junction between GaP0.5As0.5 and GaP0.75As0.25, strained to AlAs0.0625P0.9375 (001) / ML-HSE06 with spin–orbit coupling (remark: this method failed a lab check) / valence band offset ΔEv (positive if lower in the second layer): 0.2 eV